Learned estimates of DFT results (not simulated directly)

ScMnNb2B4 (space group I4/mmm) / ML-r2SCAN / ħω_p: 2.9 eV